Estimates for ideal, clean interfaces

{"formula": "P-62m TaN(10-10)/P63/mmc Mg(0001)", "xc": "ML-estimated r²SCAN+rVV10", "work of separation [J/m^2]": 2.86}